Crystal  Symmetry  Theory  ωp,min [eV]
Ba2Pd12P7  P-3  ML-r²SCAN  2.15
Co10Fe8GaTi3  P-3m1  ML-r²SCAN  3.31